Formula	Space group	Method	Mean acoustic wave velocity [km/s]
tetragonal Mg2CdF8	I422	ML-r²SCAN	2.9
tetragonal Rh2TaZr3	P4/mmm	ML-r²SCAN	2.3
C5H4NO3PSn	P21/c	ML-r²SCAN	1.9
Ti3SiC2	P63/mmc	ML-r²SCAN	6.3